Machine-learning estimates, not calculations

formula, theory, remark, work of separation W_sep [J/m^2]
P3121 Te(10-10) on R-3m RbErS2(10-14), ML-predicted r2SCAN+rVV10, -, 0.36
Fm-3m Mg2Si(110) on F-43m TaRuSb(100), ML-predicted r2SCAN+rVV10, -, 1.8
hexagonal K₃Bi (0001)/cubic PbF₂ (111) interface, ML-predicted r2SCAN+rVV10, -, 0.37
monoclinic Ir₄Si₅ (001)/orthorhombic Sr₃P₄ (010) interface, ML-predicted r2SCAN+rVV10, this method failed a lab check: work of separation, 1.46
Cmcm Pd3S(001) on Pm-3m CoGa(110), ML-predicted r2SCAN+rVV10, -, 2.36
orthorhombic BaCu₄S₃ (011)/tetragonal Ga₂AsP (100) [zincblende (110)] interface, ML-predicted r2SCAN+rVV10, -, 1.07
tetragonal Ta₄N₅ (100)/cubic BaZrO₃ (100) interface, ML-predicted r2SCAN+rVV10, this method failed a lab check: work of separation, 1.6
orthorhombic CrB (111)/cubic Pb (100) interface, ML-predicted r2SCAN+rVV10, -, 1.72
P63/mmc Ti3Al(10-10) on Fm-3m Pd(111), ML-predicted r2SCAN+rVV10, -, 5.36
Ti(0001) on BaO-ended BaTiO3(001) (cubic perovskite structure), ML-predicted r2SCAN+rVV10, this method failed a lab check: a work of adhesion's change between two substrates, 1.4
Pm-3m ScAl3(110) on P4/mmm FePd(001), ML-predicted r2SCAN+rVV10, -, 3.89
P-31c Ti3O(0001) on Cmcm BaPd(010), ML-predicted r2SCAN+rVV10, -, 2.11